Estimates, from a fitted model

ML-estimated Debye temperature θ_D [kelvins]:
Be0.2Cd0.8O is 358
Y2.25Li0.75Ni is 215
Ir0.464Pd0.116Rh0.36Se2 is 233
Ni2BaSb2 is 207
Pd2.89Au0.11Sn is 292
Mn3Si2S6 is 287
ScZrTa6Si4 is 391
Ta1.3Zr0.7C0.963 is 411